- YV₂O₆(011) (P-1), from the bulk band edges: ML-r²SCAN+U E_vac − E_CBM 4.88 eV
- AgMnF4 (P21/c), (10-1) surface, from the bulk band edges: ML-r²SCAN+U E_vac − E_CBM 5.69 eV
- CaGdCuSeS₂(010) (Cmcm), from the bulk band edges: ML-DFT-r2SCAN E_vac − E_CBM 2.19 eV
- MgZr₂O₅(110) (Cmcm), from the bulk band edges: ML-DFT-HSE06 E_vac − E_CBM 1.67 eV